| compound | theory | remark | result |
|---|---|---|---|
| amorphous Co$_{69}$Zr$_{13}$B$_{18}$ alloy (at.%) | ML-r²SCAN | a learned potential made the glass; the modulus is about 15% above a fully relaxed glass's | Young's modulus of elasticity 160 GPa |
| InSe monolayer/Hf(0001) | ML-r²SCAN+rVV10 | - | unrelaxed work of separation W$_{sep}$ 4.65 J/m^2 |